Calculated results with some random noise added

## monoclinic gallium oxide, Si_Ga-Li_Ga associate
approximate hybrid DFT (HSE06) results
E_bind for neutral pair from neutral constituents (> 0 is attractive): 3.81 eV

## monoclinic hafnium oxide, Sc_Hf-Nb_Hf associate
approximate hybrid DFT (HSE06) results
E_bind for Nb_Hf^• + Sc_Hf′ -> (Nb_Hf-Sc_Hf)^× (> 0 is attractive): 0.31 eV

## HZO (space group Pc, no. 7), Ti_Hf-Mg_Hf associate, ordered mixed crystal
approximate hybrid DFT (HSE06) results
E_bind for Mg_Hf′′ + Ti_Hf′ -> (Mg_Hf-Ti_Hf)′′′ (> 0 is attractive): -0.34 eV

## α-quartz SiO2 (space group P3221), B on Si's site next to Ge on Si's site
approximate hybrid DFT (HSE06) results
remark: the host may rearrange around B_Si–Ge_Si(-3); some electrons of B_Si–Ge_Si(-3) may be the host's own; B_Si–Ge_Si(-3) may not be converged
E_bind for B_Si′ + Ge_Si′ + e⁻ -> (B_Si-Ge_Si)′′′ (> 0 is attractive): 0.83 eV

## zinc-blende GaAs (space group F-43m), C on As's site next to Se on As's site
approximate hybrid DFT (HSE06) results
E_bind for C_As′ + Se_As^• -> (C_As-Se_As)^× (> 0 is attractive): 0.31 eV

## molybdenite (molybdenum disulfide) (space group P6_3/mmc, no. 194), V_S-P_S associate
approximate hybrid DFT (HSE06) results
E_bind for P_S′ + V_S^× + h⁺ -> (P_S-V_S)^× (> 0 is attractive): 0.07 eV

## α-gallium nitride, Zn_Ga-Ca_Ga associate
approximate hybrid DFT (HSE06) results
E_bind for EF at midgap (> 0 is attractive): -0.75 eV

## m-zirconia, Cl_O-C_O associate
approximate hybrid DFT (HSE06) results
remark: a level of C_O–Cl_O may be missing
E_bind for C_O′′ + Cl_O^× -> (C_O-Cl_O)′′ (> 0 is attractive): 0.42 eV